Surrogate-model predictions

Within ML-estimated HSE06, a single Ga atom replacing C directly beside Ge at a site normally held by Si in 4H-SiC (remark: shallow levels aren't counted) is found to have a +1/0 ionization level above the VBM of 0.63 eV.
Within ML-predicted HSE06, N on O's site next to N on O's site in polar orthorhombic HfO2 is found to have a binding energy associated with N_O(0) + N_O(+1) → N_O–N_O(+1) of 2.31 eV.
Within estimated HSE06, the Li-on-Zr substitution paired with Ba at a site normally held by Zr at nearest-neighbour distance in monoclinic ZrO2 is found to have a binding energy associated with Ba_Zr(0) + Li_Zr(0) → Ba_Zr–Li_Zr(0) of 2.1 eV.
Re at a Ga site next to a Ga interstitial in hexagonal GaN was studied in ML-predicted HSE06 (remark: shallow levels aren't counted), where its E(+5/+4) − E_VBM equals 0.18 eV.
Substitutional Au on the Si site in the first coordination shell of an interstitial Cl atom in diamond cubic Si was studied in ML-HSE06, where its binding energy (positive if they attract) (Au_Si(-1) + Cl_i(0) → Au_Si–Cl_i(-1)) equals 1.43 eV.
Within ML-predicted HSE06, Mn on Al's site next to interstitial O in alpha-Al2O3 (R-3c) is found to have a binding energy (positive if they attract) (Fermi level at the conduction band's bottom) of -0.45 eV.
The Ga interstitial with Sn substituting for Ga as its nearest neighbour in β-Ga2O3 was studied in estimated HSE06, where its charge-conserving binding energy for Sn_Ga(+1) + Ga_i(+3) → Sn_Ga–Ga_i(+4) equals -1.18 eV.
Within ML-estimated HSE06, a nearest-neighbor pair of oxygen replacing a nitrogen atom and a nitrogen atom occupying a silicon site in beta-Si3N4 (P63/m) (remark: shallow levels aren't counted) is found to have a thermodynamic charge transition level (-1/-2) from the valence band of 3.83 eV.